Approximate values from a learned model for real and hypothetical materials (not calculations):

ML-r²SCAN run on AlScAc2O6 in C2/m, 300 K finished: volumetric heat capacity at constant volume = 2.62 MJ/(m³ K)